Learned estimates of DFT results for possibly hypothetical materials (not simulated directly):

[ML-HSE] Ce2H4S (space group R-3m): estimated bandgap = 2.50 eV
[ML-HSE] Al4Si2PO8Cl (space group P21/m): estimated bandgap = 4.77 eV
[ML-HSE] Al3Si4Sb3 (space group C2): estimated bandgap = 1.12 eV
[ML-HSE] Si6CdZnO8 (space group P4/mmm): estimated bandgap = 1.36 eV
[ML-HSE] Mn3HO2Cl (space group I-43d): estimated bandgap = 2.93 eV
[ML-HSE] MgTa2VN4 (space group P-3m1): estimated bandgap = 0.05 eV
[ML-HSE] Rb2ZnOF2 (space group Cmcm): estimated bandgap = 3.77 eV
[ML-HSEsol] V3CuSiP6Pb6O32 (space group R3): estimated bandgap = 2.48 eV
[ML-DD-r²SCANH with spin-orbit coupling] InCuAs2S11 (space group I-42d): estimated bandgap = 2.58 eV
[ML-DD-RSH-CAM with spin-orbit coupling] potassium zirconium fluoride (space group C2/c): estimated bandgap = 11.23 eV
[ML-HSE] Ag8Te4Ru4O27 (space group P1): estimated bandgap = 0.55 eV
[ML-HSE] Cs4Lu3Ti2As3I30 (space group P2_12_12_1): estimated bandgap = 2.17 eV
[ML-HSE] YBiHf2O7 (space group Cc): estimated bandgap = 4.89 eV
[ML-HSE] CoBiSb (space group Pmn2_1): estimated bandgap = 0.00 eV
[ML-HSE] Ge4O11H6 (space group C2): estimated bandgap = 5.63 eV
[ML-HSE] C2H8Br2N2Zn (space group Ima2): estimated bandgap = 5.62 eV